Machine-learning estimates, not calculations

Task: estimate the surrogate DFT-HSE06 result for interstitial boron diffusion in MgO (magnesium oxide) (1+ charge state).
Answer: migration barrier 2.05 eV

Q: What does surrogate DFT-r2SCAN give for Co migration by the interstitial mechanism in SnO2 (P42/mnm) (rutile, charge 0)?
A: The migration barrier is 0.26 eV.

Q: What does ML-predicted DFT-r2SCAN give for B migration by the vacancy mechanism in Si (Fd-3m) (diamond-cubic, on Si's site, paired with a vacancy of Si, charge +1)?
A: The migration barrier is 1.81 eV.

Task: estimate the ML-estimated DFT-r2SCAN result for interstitial hafnium diffusion in Y3Al5O12 (YAG) (Ia-3d, cubic) (garnet, 4+ charge state).
Answer: migration barrier 1.62 eV

Task: estimate the ML-estimated DFT-r2SCAN result for Ta migration by the interstitial mechanism in AlAs (F-43m) (zinc-blende, charge +2).
Answer: migration barrier 1.91 eV

Q: What does estimated DFT-r2SCAN give for the platinum–vacancy pair moving on the nitrogen sublattice in TiN (titanium nitride)?
A: The migration barrier is 3.61 eV.

Task: estimate the surrogate DFT-HSE06 result for interstitial copper diffusion in HfSiO4 (hafnium silicate) (I41/amd, tetragonal) (zircon-type, neutral charge state).
Answer: migration barrier 0.18 eV

Q: What does ML-DFT-r2SCAN give for interstitial ruthenium diffusion in CdTe (cadmium telluride) (neutral charge state)?
A: The migration barrier is 0.68 eV.

Task: estimate the ML-DFT-HSE06 result for In migration by the interstitial mechanism in WSe2 (P63/mmc) (bulk 2H, charge +1).
Answer: migration barrier 1.35 eV

Task: estimate the estimated DFT-r2SCAN result for Si migration by the interstitial mechanism in GaSb (F-43m) (zinc-blende, charge -2).
Answer: migration barrier 0.86 eV

Task: estimate the ML-predicted DFT-r2SCAN result for the titanium–vacancy pair moving on the silicon sublattice in NiSi2 (nickel disilicide) (Fm-3m, cubic) (fluorite-type).
Answer: migration barrier 1.78 eV

Q: What does ML-predicted DFT-r2SCAN give for interstitial titanium diffusion in Ge (germanium) (neutral charge state)?
A: The migration barrier is 1.42 eV.

Task: estimate the ML-predicted DFT-r2SCAN result for H migration by the interstitial mechanism in ZnO (P63mc) (wurtzite, charge -1).
Answer: migration barrier 1.17 eV

Q: What does ML-DFT-r2SCAN give for the chlorine–vacancy pair moving on the silicon sublattice in NiSi (nickel monosilicide) (Pnma, orthorhombic) (orthorhombic)?
A: The migration barrier is 1.74 eV.

Task: estimate the ML-DFT-r2SCAN result for the niobium–vacancy pair moving on the zinc sublattice in ZnS (zinc sulfide) (F-43m, cubic) (zinc-blende, neutral charge state).
Answer: migration barrier 1.73 eV

Task: estimate the surrogate DFT-r2SCAN result for the sulfur–vacancy pair moving on the nitrogen sublattice in Si2N2O (disilicon dinitride oxide) (Cmc21, orthorhombic) (orthorhombic, neutral charge state).
Answer: migration barrier 4.68 eV